Estimates for ideal, clean interfaces

Q: What does ML-predicted r2SCAN+rVV10 give for rhombohedral NaRhO2 (0001) on top of rhombohedral B6P (0001)?
A: The work of separation is 0.93 J/m^2.